ML-r²SCAN+rVV10 with HSE06 band edges gives a ScSi(111) contact to CuNbO3(110) (remark: this method failed a lab check) an electron Schottky barrier of 0.3 eV.

ML-r²SCAN+rVV10 with HSE06 band edges gives a Cu3Au(110) contact to tetragonal ZrO2(001) (remark: this method failed a lab check) an electron Schottky barrier of 1.1 eV.

ML-r²SCAN+rVV10 with HSE06 band edges predicts that P63/mmc Zr2InN(0001) on P63mc InN(11-20) (remark: this method failed a lab check) has an electron Schottky barrier of -0.8 eV.

ML-r²SCAN+rVV10 with HSE06 band edges predicts that a δ-NbN(100) contact to ZnSiO3(100) (remark: this method failed a lab check) has an electron Schottky barrier of 1.1 eV.

ML-r²SCAN+rVV10 with HSE06 band edges predicts that a Pa(110) contact to CuBSe2(101) (remark: this method failed a lab check) has an electron Schottky barrier of 1.3 eV.

ML-r²SCAN+rVV10 with HSE06 band edges gives a Dy(10-10) contact to Ca4Bi2O(001) (remark: this method failed a lab check; 4f levels left out) an electron Schottky barrier of 0.2 eV.

ML-r²SCAN+rVV10 with HSE06 band edges predicts that a ThN(111) contact to SiC(110) (F-43m) (remark: this method failed a lab check) has an electron Schottky barrier of 0.6 eV.

ML-r²SCAN+rVV10 with HSE06 band edges gives a ThGe(100) contact to Na3OCl(100), lattice match 4 (remark: this method failed a lab check) an electron Schottky barrier of 0.3 eV.